Properties predicted by machine learning for known or invented materials

hexagonal AsNTi2 [P63/mmc], (10-10) face by ML-RPBE -> carbon adsorption energy calculated with the RPBE functional 3.05 eV
orthorhombic AuCFe [Cmcm], (010) face by ML-RPBE -> chlorine adsorption energy calculated with the RPBE functional 0.03 eV
orthorhombic Ga2KPr2 [Immm], (011) face by ML-DFT (r2SCAN) -> E_ads of OH (r2SCAN) -2.11 eV
tetragonal Co2GaW [P4/mmm], (001) face by ML-DFT (r2SCAN) -> Ead of H using r²SCAN -0.56 eV
CaCu2Ga3 [P6/mmm], (10-12) surface by an ML model of the study of adsorption in HSE06 (starting from r²SCAN's structures) -> E_ads(S) from HSE06 -1.73 eV
cubic La3Y4 [I-43m], (110) face by ML-RPBE -> hydrogen adsorption energy calculated with the RPBE functional -0.85 eV
tetragonal CaP2Ru2 [I4/mmm], (001) face by an ML model of the study of adsorption in HSE06+D4 (starting from r²SCAN+rVV10's structures) -> E_ads(O) from HSE06+D4 -0.88 eV
hexagonal B4Ti3Zn [P-6m2], (0001) face by ML-RPBE -> ΔE_CO* (RPBE) -2.98 eV